According to ML-DFT (r2SCAN), C7H9BrClNO4 in P-1 has a mean linear thermal expansion at 300 K of 23.9 ppm/K.

According to ML-DFT (r2SCAN), Ag3VS4 in Pmn2_1 has a mean linear thermal expansion at 300 K of 10.0 ppm/K.